About these data: all values are estimated by a machine-learned model of the named method and are neither calculated nor measured. Some random noise has been added.

Method: surrogate hybrid DFT (HSE06); property: complex binding energy for neutral defects (positive = bound); structure: Se on O's site next to interstitial B in α-quartz SiO2 (P3221); value: 0.38 eV.
When the complex formed by an As-for-O substitution and a Ce vacancy in ceria (CeO2) is treated with surrogate hybrid DFT (HSE06), the Eb (neutral pair from neutral constituents, > 0 is attractive) is 5.4 eV.
Our surrogate DFT (r2SCAN) estimate of the interfacial work of separation (both surfaces relaxed, impurity retained by the one that binds it more strongly) for Na(110)/Si-terminated CoSi(111) with an amount of C equivalent to 1.40 ML between film and substrate (remark: not checked against measurements) is about 0.9 J/m2.
For an overlayer of Ni(111) on Ti-terminated Ti3AlC2(0001) with an amount of S equivalent to 1/3 ML at the buried interface (remark: not checked against measurements), the film-substrate work of separation (including relaxation, with the impurity remaining on the surface where it is more stable) at the surrogate DFT (r2SCAN) level of theory is 2.2 J/m2.
The surrogate DFT (r2SCAN) functional places the impurity-modified work of separation for the Bi(0001)/AlN(10-10) interface with 4.6 atoms/nm² of Mg (remark: not checked against measurements) at 1.20 J/m2.
The surrogate hybrid DFT (HSE06) data give the complex binding energy (positive = bound) for neutral defects for a Mn–Cu defect pair (Mn_{Ge}–Cu_{Ge}) in zinc-blende Si0.5Ge0.5 (an ordered alloy) as 0.43 eV.
The short answer is that the surrogate hybrid DFT (HSE06) pairing energy for neutral pair from neutral constituents (energy cost of separating the pair) for substitutional Bi on the Si site adjacent to substitutional Cu on the Si site in zinc-blende SiC is 2.0 eV.
Applied to a pair made of an interstitial Ag atom and an interstitial Pd atom (Ag_i–Pd_i) in zinc-blende AlAs, surrogate hybrid DFT (HSE06) gives the Eb for neutral pair from neutral constituents (energy cost of separating the pair) as 0.37 eV.
If surrogate hybrid DFT (HSE06) is used for Cr on Si's site next to W on Si's site in diamond cubic Si (Fd-3m), the resulting binding energy of the complex for neutral defects (positive = bound) is 1.7 eV.
The value we adopt for the surrogate hybrid DFT (HSE06) pair binding energy for neutral pair from neutral constituents (energy released on pairing) of substitutional selenium next to substitutional phosphorus in α-Ge is 1.0 eV.
The entry for Si on Ge's site next to interstitial Ni in diamond-cubic Ge (Fd-3m) records the surrogate hybrid DFT (HSE06) association energy for neutral pair from neutral constituents (positive = bound) as 0.4 eV.
